We used a machine-learned model to estimate what the named method would give for every value below; these are not calculations or measurements. Some random noise has been added.

Our estimated r2SCAN estimate of the segregation energy per dopant atom for interstitial Pt at the interface of Si(001) with an overlayer of Cd (remark: an idealized interface) is -2.4 eV.
The energy of segregation (dopant at the optimal interface site minus dopant in the semiconductor) obtained with estimated r2SCAN for C at a site normally held by Ge at the boundary between Ge(110) and a film of Li (remark: an idealized interface) is -1.10 eV.
The table lists the estimated HSE06 neutral complex binding energy for the nearest-neighbour pair of a single Bi atom replacing O and interstitial Cr in La2O3 as 3.4 eV.
The estimated HSE06 functional places the interstitial trapping energy (energy before capture minus energy after, neutral charge states throughout) for the Co_i defect held at the vacancy-dopant cluster SeV in Ge at about 2.7 eV.
